{"compound": "amorphous Sb13Ge4Te62Se21", "method": "an ML model of a learned potential", "density [g/cm³]": 5.6}
{"compound": "Tl2Cd7Te10", "space_group": "C2", "system": "(201) surface", "method": "ML-r2SCAN+rVV10", "surface energy [J/m2]": 0.4}